Approximate values: calculated results with some random noise added.

System: W3Sr on amorphous SiO2 (remark: a learned potential made the glass); functional: approximate r²SCAN; unrelaxed W_ad: about 2.05 J/m2.
Our approximate r²SCAN estimate of the energy of segregation from the germanium interior to the interface for an interstitial O atom at the Si₀.₅Ge₀.₅-on-Ge(001) interface (0.78×10¹⁴ cm⁻²) (remark: the alloy is an ordered stand-in) is about -1.83 eV.
Entry for migration of the Au interstitial in rhombohedral yttrium oxyfluoride (R3̄m, singly negative) (remark: In r2SCAN a form with the displaced host atom further from the guest, or the host further rearranged, lies up to 0.4 eV below the lowest compact form): approximate r²SCAN migration barrier in the (0 0 1) plane = 0.42 eV.
For the Hᵢ–C_As pair in cubic gallium(III) arsenide, the approximate HSE binding energy of the complex (> 0 is attractive) for neutral defects is about 2.64 eV.
